At the ML-r2SCAN with HSE06's shift level, melt-quenched amorphous 76.5SiO2·12.3B2O3·11.1Al2O3 (remark: a learned potential made the glass; this method failed a lab check) shows an estimated E_g (Tauc) of 7.30 eV.